Task: estimate the ML-r²SCAN+rVV10 result for the neutral Te vacancy in SmInTe₃ (R3m, no. 160) (Te-rich).
Answer: defect formation enthalpy ΔH_f 1.8 eV

Q: What does ML-r²SCAN+rVV10 give for Mg₇Zn₆ReTe₁₄ (R3, no. 146)?
A: The bulk modulus B_0 is 44 GPa.